# Machine-learning estimates for real and hypothetical materials

Compound	Functional	Remark	Hole barrier from the first layer into the second [eV]
NaTaO3/NaSb0.5Ta0.5O3 heterostructure, coherently strained to (001)-oriented La0.5Y0.5Ga0.5Sc0.5O3	an ML model of a dielectric-dependent hybrid + SOC	this method failed a lab check	0.31